Surrogate-model predictions

Calculations on Bi in interstitial configuration with charge +5 in Al2O3 (R-3c) (corundum) with surrogate r2SCAN yield a migration energy of 4.67 eV.

Calculations on interstitial Mn in the +4 charge state in HfO2 (monoclinic) with ML-HSE06 yield a migration barrier of 2.65 eV.